Properties predicted by machine learning for known or invented materials:

Calculations on a (100) slab of scandium lead selenide (Sc$_4$PbSe$_3$) (space group I4/mmm) with ML-RPBE yield a RPBE ΔE$_{ads}$(*N) of 0.0 eV. With ML-RPBE, we obtain for the (110) surface of Sc2Ga3 (space group Im-3) a DFT-RPBE CO adsorption energy of -1.3 eV. With ML-RPBE, we obtain for the (0001) surface of Al9C2O4 (space group P-3c1) a RPBE ΔE$_{ads}$(*N) of -0.9 eV. Calculations on a (20$\bar{1}$) slab of Rh-Pd-Bi compound RhPd$_2$Bi$_4$ (space group C2/m) with an ML model of the study of adsorption in HSE06+D4 (starting from r2SCAN's structures) yield a H adsorption energy (HSE06+D4) of 0.1 eV. With ML-r²SCAN, we obtain for a (30$\bar{3}$1) slab of Mo$_4$N$_3$H (space group P6$_3$/mmc) an energy of fluorine adsorption with the regularized-restored SCAN (r²SCAN) functional of -1.8 eV. Calculations on a (100) slab of zinc zirconium sulfide (ZnZr$_4$S$_8$) (space group F$\bar{4}$3m) with ML-r²SCAN yield an energy of oxygen adsorption with the regularized-restored SCAN (r²SCAN) functional of -0.3 eV. With ML-r²SCAN, we obtain for a (110) slab of Sn$_4$Ni$_4$FeRh$_3$Pt$_4$ (space group P$\bar{4}$3m) an energy of nitrogen adsorption with the regularized-restored SCAN (r²SCAN) functional of -0.2 eV. Calculations on a (0001) slab of Ba-La-Ru compound BaLa$_2$Ru (space group R3m) with ML-r²SCAN yield a CO adsorption energy (r2SCAN) of -1.6 eV.